Neural-network predictions:

We ran ML-r2SCAN+rVV10 on amorphous Si–Ge–Al–O (24.5 at.% Si, 7.4 at.% Ge, 1.7 at.% Al and 66.4 at.% O) (remark: a learned potential made the glass) and found that its energy of formation from the elements is -2.69 eV/atom.
When amorphous GeAsPTe (atomic ratio Ge:As:P:Te = 12:32:17:39) is calculated with ML-r2SCAN+rVV10 (remark: a learned potential made the glass), the energy of formation from the elements is 0.12 eV/atom.
When amorphous Si71Lu20Ca9 oxynitride with 32% N is calculated with ML-r2SCAN+rVV10 (remark: a learned potential made the glass), the energy of formation from the elements is -2.50 eV/atom.
We ran ML-r2SCAN+rVV10 on amorphous Ga–Mg–Sn–O (28.2 at.% Ga, 6.9 at.% Mg, 5.2 at.% Sn and 59.7 at.% O) (remark: a learned potential made the glass) and found that its energy of formation from the elements is -2.10 eV/atom.
We ran ML-r2SCAN+rVV10 on amorphous C:H (42 at.% C and 58 at.% H, 2.461 g/cc) (remark: a learned potential made the glass) and found that its energy of formation from the elements is 0.12 eV/atom.
We ran ML-r2SCAN+rVV10 on amorphous Si–Ca–Ti–P–O (24.7 at.% Si, 4.1 at.% Ca, 3.1 at.% Ti, 2.4 at.% P and 65.7 at.% O) (remark: a learned potential made the glass) and found that its energy of formation from the elements is -2.99 eV/atom.
When amorphous La–Ga–Sn–O (23.9 at.% La, 11.4 at.% Ga, 3.9 at.% Sn and 60.8 at.% O) is calculated with ML-r2SCAN+rVV10 (remark: a learned potential made the glass), the energy of formation from the elements is -3.05 eV/atom.
We ran ML-r2SCAN+rVV10 on amorphous GaGeSeS (atomic ratio Ga:Ge:Se:S = 3:16:75:6) (remark: a learned potential made the glass) and found that its energy of formation from the elements is -0.10 eV/atom.
When amorphous GeSiS (atomic ratio Ge:Si:S = 7:16:77) is calculated with ML-r2SCAN+rVV10 (remark: a learned potential made the glass), the energy of formation from the elements is -0.34 eV/atom.
When amorphous Al73Sr10Te9B8 oxide is calculated with ML-r2SCAN+rVV10 (remark: a learned potential made the glass), the energy of formation from the elements is -2.97 eV/atom.
When amorphous Al46Si36Ba18 oxide is calculated with ML-r2SCAN+rVV10 (remark: a learned potential made the glass), the energy of formation from the elements is -3.18 eV/atom.
When amorphous SiPTeS (atomic ratio Si:P:Te:S = 16:6:34:44) is calculated with ML-r2SCAN+rVV10 (remark: a learned potential made the glass), the energy of formation from the elements is -0.25 eV/atom.
We ran ML-r2SCAN+rVV10 on amorphous Ta67Ga33 oxide (remark: a learned potential made the glass) and found that its energy of formation from the elements is -2.74 eV/atom.
We ran ML-r2SCAN+rVV10 on amorphous TaTiH (atomic ratio Ta:Ti:H = 58:21:21, 1.830 g/cc) (remark: a learned potential made the glass) and found that its energy of formation from the elements is 0.03 eV/atom.
When amorphous CoCrB (atomic ratio Co:Cr:B = 69:15:16) is calculated with ML-r²SCAN (remark: a learned potential made the glass), the energy of formation from the elements is 0.12 eV/atom.
We ran ML-r2SCAN+rVV10 on amorphous Fe70Ta30 oxide (remark: a learned potential made the glass) and found that its energy of formation from the elements is -2.46 eV/atom.